Ca$_{2}$SrZn$_{3}$ (space group P4/mmm, #123) by ML-r2SCAN => volume 26.0 Å³/atom
trimagnesium diarsenate (Mg$_{3}$(AsO$_{4}$)$_{2}$) (space group C2/c, #15), (510) surface plane, from the bulk band edges by ML-HSE06 => electron affinity 3.48 eV
Ga$_{7}$Ge$_{7}$MgSc$_{15}$Sn$_{7}$ (space group P$\bar{6}$m2, #187) by ML-r2SCAN => absorption of a small sphere in water (400 to 700 nm) 12.8 μm²/μm³
rubidium orthovanadate (Rb$_{3}$VO$_{4}$) (space group Pnma, #62) by ML-r2SCAN => density 3.80 g/cm³
Ba$_{3}$C$_{3}$CoO$_{3}$ (space group P6$_{3}$/m, #176) by ML-HSE06 => electronic polarisability 25.3 Å³ per formula unit
N$_{4}$O$_{9}$Si$_{6}$Sr$_{3}$ (space group P3, #143), temp. 300 K by ML-r2SCAN => median free path (heat carriers) 14.1 nm
Bi$_{2}$In (space group R$\bar{3}$m, #166) by ML-r²SCAN+rVV10 => cohesive energy 2.48 eV/atom
Cd$_{5}$TiU$_{3}$ (space group P6$_{3}$/mcm, #193) by ML-r2SCAN => size of the spin polarisation at Fermi level 1.0 %
Mo2Nb3C4 (space group C2/m) by ML-r2SCAN => hydrostatic bulk modulus 273 GPa
H$_{26}$N$_{4}$Sb$_{34}$ (space group P$\bar{1}$, #2) by ML-r²SCAN+rVV10 => density 4.79 g/cm³
Ce$_{4}$N$_{4}$SSe (space group I4$_{1}$/a, #88) by ML-r²SCAN shifted to the HSE06 gap + spin-orbit coupling => onset of direct absorption at 10 per μm 2.12 eV
AlCr$_{4}$Cu (space group C2/m, #12) by ML-r2SCAN => mean interband ε2 from 800 to 2500 nm 26.9
H$_{8}$O$_{8}$Sr$_{2}$Ti (space group P2$_{1}$/c, #14) by ML-r²SCAN shifted to the HSE06 gap => direct absorption at 589 nm 0.0 per μm
Cl$_{16}$Cs$_{8}$Hg$_{3}$IRb$_{3}$ (space group Cc, #9) by ML-r²SCAN + spin-orbit coupling => valence spin splitting coefficient α 0.0732 eV Å
Y2MoO5 (space group P42/m) by ML-r2SCAN => largest atomic moment 0.58 μB
AlPd$_{4}$Zn (space group P4/mmm, #123) by ML-r2SCAN => resistivity times mean free path 11.6 ×10⁻¹⁶ Ω m²